amorphous Zn30Al27S24In19 oxide
functional: ML-r²SCAN
remark: a learned potential made the glass
static relative permittivity εr: 10

La0.5Si0.34Hf0.16Ox glass
functional: ML-r²SCAN
remark: a learned potential made the glass
static relative permittivity εr: 16